1. NiSi3 on amorphous SiO2: ML-DFT (r2SCAN) (remark: a learned potential made the glass) unrelaxed work of separation 0.6 J/m²
2. interface between Nb₃Zn and amorphous HfO₂: ML-DFT (r2SCAN) (remark: a learned potential made the glass) unrelaxed work of separation 2.2 J/m²
3. interface between crystalline Hf₃VN₄ and amorphous ZrO₂, with 4.5 O/nm² at the interface: ML-DFT (r2SCAN) (remark: a learned potential made the glass) unrelaxed work of separation 5.4 J/m²
4. interface between AlOs and amorphous Al₂O₃: ML-DFT (r2SCAN) (remark: a learned potential made the glass) unrelaxed work of separation 2.0 J/m²
5. interface between crystalline WN and amorphous ZrO₂: ML-DFT (r2SCAN) (remark: a learned potential made the glass) unrelaxed work of separation 2.7 J/m²
6. largely disordered V3Os on amorphous ZrO2 with 4.5 O/nm² between them: ML-DFT (r2SCAN) (remark: a learned potential made the glass) unrelaxed work of separation 3.8 J/m²
7. W3Bi on amorphous SiO2: ML-DFT (r2SCAN) (remark: a learned potential made the glass) unrelaxed work of separation 0.1 J/m²
8. interface between NiMo and amorphous SiO₂: ML-DFT (r2SCAN) (remark: a learned potential made the glass) unrelaxed work of separation 1.0 J/m²